Estimates from a network trained on simulations for materials that may not exist (not calculations)

* In(101) on MoSi₂(001) (molybdenum disilicide type): ML-r2SCAN+rVV10 (remark: this method failed a lab check) work of separation 1.68 J/m²